Machine-learning estimates, not calculations

YF3, Au atom at an interstitial site in the +1 charge state, orthorhombic | estimated r2SCAN | migration barrier 1.18 eV
c-In2O3, Nb on the In site next to a W atom occupying an In site | ML-HSE06 (remark: shallow levels aren't counted) | location of ε(+4/+3) above the valence band edge 2.27 eV
wurtzite GaN (P63mc), one S atom in place of a host N atom in the first coordination shell of substitutional F on the N site | ML-estimated HSE06 | binding energy with the Fermi level at the conduction band's bottom 0.69 eV
Hf0.5Zr0.5O2 in hafnia's polar orthorhombic form, with Hf and Zr in alternate (001) planes, substitutional Ge on the Zr sublattice next to Ta at a Zr site | ML-HSE06 | binding energy of the -3 complex -0.05 eV
rhombohedral LaAlO3 (R-3c), F on the O sublattice next to the Ni interstitial | ML-estimated HSE06 | binding energy of the +3 complex -0.17 eV
α-quartz GeO2, defect pair of a vanadium interstitial defect and a Cr interstitial defect | ML-predicted hybrid DFT (HSE06) | binding energy (positive if they attract) (Cr_i(0) + vanadium_i(-1) → Cr_i–vanadium_i(-1)) 1.42 eV
α-Al2O3, Mg_Al substitution paired with a Mn interstitial | ML-predicted HSE06 | binding energy of the pair in charge state +2 1.71 eV
rutile TiO2, Ag occupying one Ti site next to Fe substituting for Ti | ML-estimated HSE06 (remark: shallow levels aren't counted) | -3/-4 thermodynamic level (from VBM) 1.33 eV